* Rb$_2$Se$_2$ (space group P$\bar{6}$2m, hexagonal), substitutional F impurity at the Se site, at the allowed chemical potentials that minimize its formation energy: ML-r²SCAN+rVV10 with HSE06 band edges (remark: further charges may be stable) defect formation enthalpy with the Fermi energy at midgap 0.73 eV
* rutile-type ZnF$_2$(100) covered by Ir(001): ML-r²SCAN+rVV10 with HSE06 band edges n-type barrier height 2.39 eV
* YMg5AlCdSe9 (space group Imma): ML-r²SCAN+rVV10 E$_f$ -1.39 eV per atom
* LiTlV$_2$O$_6$ (space group C2/c, monoclinic): ML-HSE06 estimated VBM–CBM gap 3.85 eV
* (10$\bar{1}$) RbNS$_2$O$_4$F$_2$ surface (space group P2$_1$/c, monoclinic), from the bulk band edges: ML-r2SCAN valence band maximum below the vacuum level 8.18 eV
* CaZr6Co2 (space group Immm), Ca and Zr on each other's sites, charge: 0: ML-r2SCAN formation energy of a close antisite pair 0.54 eV
* Al(100)/monolayer SnS$_2$ contact: ML-r²SCAN+rVV10 with HSE06 band edges (remark: this method failed a lab check) n-type barrier height 0.71 eV
* AgLiNaSbS$_4$ (space group I4$_1$/acd, tetragonal): ML-r²SCAN+rVV10 estimated VBM–CBM gap 1.48 eV
* PdBi2 on β-Ga2O3(001): ML-r²SCAN with HSE06 band edges (remark: this method failed a lab check) n-type barrier height 0.78 eV
* YAgOSe (space group P21): ML-r²SCAN+rVV10 effective mass of a hole (m*$_h$) 0.85 mₑ
* La3Rh2Al9 (space group Immm): ML-r2SCAN E$_f$ -0.65 eV per atom
* LiY2ZrON3 (space group R3c): ML-r²SCAN+rVV10 effective mass of electrons 0.56 mₑ